Surrogate-model predictions

At the estimated r²SCAN+rVV10 level, P63/mmc Ru(10-10) on P63/mmc NiSb(10-10) shows a work per unit area to separate the interface into two free surfaces of 2.75 J/m².
According to estimated r²SCAN+rVV10, Fm-3m Th(100) on P-1 HfZrO4(001) [baddeleyite (001)] (remark: this method failed a lab check: work of separation) has a work per unit area to separate the interface into two free surfaces of 2.41 J/m².
At the estimated r²SCAN+rVV10 level, the CrB(021)/TiSb₂(112) interface shows a work per unit area to separate the interface into two free surfaces of 3.76 J/m².
At the estimated r²SCAN+rVV10 level, the PaAs₂(001)/TaIr₃(111) interface shows a work per unit area to separate the interface into two free surfaces of 3.01 J/m².
According to estimated r²SCAN+rVV10, the FeS₂(100)/CdP₂(110) interface has a work per unit area to separate the interface into two free surfaces of 0.71 J/m².
According to estimated r²SCAN+rVV10, the LuPd(110)/ErAs(100) interface has a work per unit area to separate the interface into two free surfaces of 1.7 J/m².
At the estimated r²SCAN+rVV10 level, the HoHg(111)/WB₂(0001) interface shows a work per unit area to separate the interface into two free surfaces of 3.59 J/m².
According to estimated r²SCAN+rVV10, the Ti₂AlN(0001)/Sr(101̄1) interface has a work per unit area to separate the interface into two free surfaces of 1.98 J/m².
According to estimated r²SCAN+rVV10, the ScPt₃(100)/PaAs₂(001) interface has a work per unit area to separate the interface into two free surfaces of 3.3 J/m².
At the estimated r²SCAN+rVV10 level, I4/mcm Ir3Si(110) on I4/mcm Hf2Ge(101) shows a work per unit area to separate the interface into two free surfaces of 5.53 J/m².
At the estimated r²SCAN+rVV10 level, the HfS₂(0001)/KLaO₂(0001) interface shows a work per unit area to separate the interface into two free surfaces of 0.38 J/m².
At the estimated r²SCAN+rVV10 level, the FeNi(001)/Xe(110) interface (remark: this method failed a lab check: work of separation) shows a work per unit area to separate the interface into two free surfaces of 0.02 J/m².
According to estimated r²SCAN+rVV10, the Nb₂Se₃(101̄)/ScNi₂(111) interface has a work per unit area to separate the interface into two free surfaces of 1.84 J/m².
At the estimated r²SCAN+rVV10 level, P63/mmc Ti3Al(0001) on Pnnm FeP2(001) (remark: this method failed a lab check: work of separation) shows a work per unit area to separate the interface into two free surfaces of 4.63 J/m².
According to estimated r²SCAN+rVV10, the Cr₂AlC(0001)/Be(101̄0) interface has a work per unit area to separate the interface into two free surfaces of 4.91 J/m².
According to estimated r²SCAN+rVV10, the NiB(010)/HgCdTe₂(001) [zincblende (100)] interface (remark: this method failed a lab check: work of separation) has a work per unit area to separate the interface into two free surfaces of 0.78 J/m².